Machine-learning estimates for real and hypothetical materials.

[ML-r2SCAN] glassy Zn0.34Mg0.27Sn0.25Ba0.14O1.25 (remark: a learned potential made the glass): zero-frequency dielectric constant = 13.1
[ML-HSE06+SOC] Cd0.625Zn0.375Se/gallium phosphide heterojunction, coherently strained to (001)-oriented InP (remark: this method failed a lab check): valence band offset of Zn0.375Cd0.625Se with respect to GaP = -0.67 eV
[ML-r2SCAN] K3LiRe4F20 (space group P21/c): me* = 43 m_e
[ML-r²SCAN with HSE06's shift] amorphous Al58Si28Nb14 oxide (remark: a learned potential made the glass; this method failed a lab check): estimated Tauc-plot optical bandgap = 4.59 eV
[ML-r2SCAN] HfNbCuSb2Pd (space group F-43m, No. 216): εs = 26.2
[ML-HSE06] Ag2Mg3F8 (space group C2/m, No. 12): estimated electronic band gap = 4.41 eV
[ML-r²SCAN+rVV10] glassy N0.94Co0.06 (2.957 g/cc) (remark: a learned potential made the glass): Young's modulus (Y) = 316 GPa
[ML-r²SCAN+rVV10] Bi2S5 (space group P1, No. 1): K0 = 25.3 GPa
[ML-r2SCAN] film of HfBe on a-HfO2 (remark: a learned potential made the glass; this method failed a lab check): effective work function (EWF) = 3.54 eV
[ML-r2SCAN] Rh3Ir (space group Pmmn, No. 59), (010) surface: r2SCAN-calculated adsorption energy E_ads for NH3 = -1.12 eV
[ML-r2SCAN] PaPt3 (space group Pm-3m, No. 221): estimated electronic band gap = 0.00 eV
[ML-r²SCAN+rVV10 with HSE06 band edges] ScInTe3 (space group P42), Mg on Sc's site (remark: further charges may be stable): ε(0/-) − Ev = 0.04 eV